Properties predicted by machine learning for known or invented materials (not calculations):

Q: What does ML-DFT-r2SCAN give for a (101)-oriented Li2LaGaO4 surface in I-42m (from the bulk band edges)?
A: The electron affinity is 0.3 eV.

Q: What does ML-DFT-r2SCAN give for the (310) surface of Hg2GeSiSb4 in I-4 (from the bulk band edges)?
A: The electron affinity is 4.7 eV.

Q: What does ML-r2SCAN+rVV10 give for a (100)-oriented Si14H16CdN2O6Ir surface in C2/c (from the bulk band edges)?
A: The electron affinity is 3.1 eV.

Task: estimate the ML-DFT-HSE06 result for a (11-21)-oriented germanium(IV) oxide surface in P6_222 (from the bulk band edges).
Answer: electron affinity 4.5 eV